Compound; Space group; System; Functional; Remark; Result
GaTcRhZr; F4̄3m; -; ML-r2SCAN meta-GGA; -; spectral position of the reflectivity minimum 518 nm
BAs (boron arsenide); F4̄3m; silicon-for-boron substitution, under the most favorable growth conditions for the defect; ML-r2SCAN with HSE06 band edges; further charges may be stable; charge-state 0 formation energy (EF at the VB maximum) 2.72 eV
GaV₆N; Pm3̄; -; ML-r2SCAN meta-GGA; -; luminous transmittance T_lum for a 10 nm thin film 15.2 %
Eu₂Ca₄CS₄Cl₆; C2/m; -; ML-r2SCAN shifted to the HSE06 gap; -; real part of the complex refractive index at 589 nm 1.92